Values estimated by a neural network for possibly hypothetical materials (not first-principles results).

compound  symmetry  case  functional  remark  result
orthorhombic BeHf4N4Zn3  Pmma  -  ML-DFT-r2SCAN  -  estimated bandgap 0.00 eV
cubic Au  Fm-3m  Ru at infinite dilution  ML-DFT-r2SCAN  -  solution energy relative to the elemental solute 1.41 eV
In3AlAs4  P-43m  Ge on As's site  ML-DFT-HSE06  further charges may be stable  acceptor ionization energy (0/-1) 0.13 eV
ML tin disulfide/rhodium(100) interface  -  -  ML-r2SCAN+rVV10  -  unrelaxed work of adhesion 5.81 J/m²
glassy Si21Mg13.2Y7O45.3N13.5  -  -  ML-DFT-r2SCAN  a learned potential made the glass  formation energy -2.62 eV per atom
pyrochlore O7Ru2Tb2  -  neutral oxygen vacancy, O-rich conditions  ML-DFT-r2SCAN  -  formation energy 4.07 eV
hexagonal C4CaHg  P6/mmm  -  ML-r2SCAN, quasi-harmonic to first order  -  α_V/3 at 300 K (r2SCAN) 13.1 ppm/K
triclinic O13Se5Y2  P-1  (001) surface plane  ML-r2SCAN+D4  -  ionization potential (IP) 6.45 eV
crystalline Ti3Ag/a-Al2O3 interface  -  -  ML-DFT-r2SCAN  a learned potential made the glass; this method failed a lab check  effective gate work function φ_m,eff 3.75 eV
monoclinic Ba2F16OsRa2Sn  Cc  (010) surface plane, from the bulk band edges  ML-DFT-r2SCAN  -  ionization potential (IP) 5.58 eV
monoclinic Ir3O10Sr4  P21/c  (001) surface plane  ML-DFT-r2SCAN  -  specific surface energy 0.87 J/m²
interface of Sr0.5Ca0.5TiO3 with potassium tantalate (substrate: Ba0.5Sr0.5TiO3(001))  -  -  an ML model of a dielectric-dependent hybrid with spin–orbit coupling  this method failed a lab check  E_v(Sr0.5Ca0.5TiO3) - E_v(KTaO3) 0.37 eV
tetragonal BiLaO2Te  I4mm  300 K  ML-DFT-r2SCAN  -  isotopically pure lattice thermal conductivity 1.94 W/m-K
antimony deposited on F-terminated diamond(100)  -  -  ML-DFT-r2SCAN  -  interfacial energy σ -3.24 J/m²
β-In0.5Ga1.5O3/β-Al1.5In0.5O3 on β-Al0.25In0.25Ga1.5O3(001)  -  -  an ML model of a dielectric-dependent hybrid with spin–orbit coupling  this method failed a lab check  E_c(β-Al1.5In0.5O3) - E_c(β-In0.5Ga1.5O3) 1.10 eV
triclinic Cl6Rb2SnZn  P1  -  ML-r2SCAN+rVV10  -  hole effective mass 1.43 m_e
interface of InAlP (In fraction 0.0625) with Al0.875Ga0.125As0.875P0.0625Sb0.0625 (substrate: InP(110))  -  -  ML-HSE06 with spin–orbit coupling  this method failed a lab check  E_v(In0.0625Al0.9375P) - E_v(Al0.875Ga0.125As0.875P0.0625Sb0.0625) -0.40 eV
monoclinic Al3N5SiZn  Cm  -  ML-DFT-r2SCAN  -  hole effective mass 1.61 m_e
Ni(001) on AlN(11−20) (wurtzite structure)  -  -  ML-r2SCAN+rVV10 with HSE06 band edges  -  Schottky barrier Φ_n 3.09 eV
Al0.3125Ga0.6875As/In0.1875Al0.0625Ga0.75As0.5P0.5 on GaAs(110)  -  -  ML-HSE06 with spin–orbit coupling  this method failed a lab check  E_v(Al0.3125Ga0.6875As) - E_v(In0.1875Al0.0625Ga0.75As0.5P0.5) 0.06 eV
tetragonal AgIr3O12Te2Y  I4mm  -  ML-DFT-r2SCAN  -  estimated bandgap 0.00 eV
amorphous Hf oxynitride with 41% N  -  -  ML-r2SCAN with HSE06's shift  a learned potential made the glass; this method failed a lab check  estimated Tauc-plot optical bandgap 3.38 eV
monoclinic BaO6Se2Zn  P21/c  -  ML-DFT-r2SCAN  -  rigidity modulus 15.4 GPa
interface of β-AlGaO3 with β-(Al0.375Ga0.625)2O3 (substrate: β-Al0.25In0.5Ga1.25O3(010))  -  -  an ML model of a dielectric-dependent hybrid with spin–orbit coupling  this method failed a lab check  E_c(β-Al0.75Ga1.25O3) - E_c(β-AlGaO3) -0.28 eV